Estimates, from a fitted model

# ML-estimated volume per atom [Å³]; ML-estimated polycrystalline shear modulus [GPa]; ML-estimated bulk modulus [gigapascals]; ML-estimated formation enthalpy per atom [eV atom⁻¹]; ML-estimated melting point [K]
Ga4NiSm2P2 | 18.48 49.6 91 -0.9 1301
MnTa1.8Ru0.2O5.85N0.1 | 11.80 75 177 -2.7 1804
ZnH4In4N6 | 11.98 46.8 98 -0.10 1172
Cs0.99Li0.01V2O5 | 17.09 21.4 38.7 -2.5 1194
Ge2H6Se | 15.29 6.3 8.8 0.03 324
Al0.02Ga0.98N (No. 216) | 11.47 116 198 -0.73 2227
V2Ce3N6 | 13.09 90 175 -1.6 2030
RbSi6Br4O2 | 26.1 12.6 18.2 -1.0 786
TlHoSe2 | 28.3 24.1 42.8 -1.5 1564
Fe0.02V0.98O2 | 10.23 75 193 -2.5 1674
MoGd2Te4O14 | 14.47 31.5 60 -2.0 1169
Ag0.3Na0.7AuF4 | 14.58 12.7 31.5 -1.6 613
K2NaC6H3N6 | 15.85 6.4 13.7 -0.12 423
Ni2AsBrO4 | 13.64 38.4 71 -1.3 1452
NaBH8C4OF4 | 9.84 6.9 13.6 -1.1 366
CoH8C3Br2O6 | 11.60 9.4 16.3 -0.8 493
AgSmS2 | 22.3 26.6 65 -1.5 1502
PbFe2I2O7F2 (No. 59) | 14.79 29.1 57 -1.3 1015
CuYCdS3 | 21.1 26.6 62 -1.3 1324
Ni3Er2Ba6Te9S3 | 30.3 20.3 39.4 -1.5 1505
LiCe2Si2Al4 | 19.81 47.4 77 -0.56 1431
SrBr2O4 | 17.10 17.3 36.5 -1.0 761
F3FeH2O2Pb | 11.54 23.1 53 -1.8 773
MoV2O7 | 13.26 34.6 44.7 -2.2 1312